Estimates, from a fitted model

For each compound: ML-estimated formation enthalpy [eV/atom]; ML-estimated thermal conductivity [W/(m K)]; ML-estimated Debye temperature [kelvin]; ML-estimated shear modulus [gigapascals]
Rb11Fe3W2Se3O23: -1.9 1.15 258 18.5
Na2ZrH6 (sodium zirconium hydride): -0.39 3.85 482 27.1
Na3PO4 (trisodium phosphate): -2.5 2.47 481 29.1
Ba4TeBr6 (P63mc): -2.5 0.70 165 13.4
Sr2Cl5 (strontium chloride): -2.6 1.45 235 13.9
Rb2LuNaH6 (rubidium lutetium sodium hydride): -0.42 2.03 278 17.6
LaF2: -3.9 13.8 312 32.9
orthorhombic Ag3CrNO3 (Pmn21, No. 31): -0.69 0.96 201 15.3
Cs3LiMo2O8: -2.3 1.28 205 11.6
RbAlCl4 (rubidium aluminum chloride): -2.1 0.77 166 5.5
SrMoN2 (strontium molybdenum nitride): -0.9 12.6 495 108
IrRu: -0.04 102 454 202
Nd0.95Bi0.05Br1.72I1.28: -1.9 0.52 143 11.4
Li2H2HgS5: -0.52 1.03 200 9.3
intermetallic RuNi3: 0.05 63 449 93
NaSO3: -1.8 1.75 355 16.0